formula; symmetry; functional; result
C12H16YN4O4; P21/c; ML-r2SCAN+rVV10; transverse sound speed 2.22 km/s
Cs2Ce2S5; Cmce; ML-r2SCAN+rVV10 shifted to the HSE06 gap; refractive index at 589 nm (along c) 3.03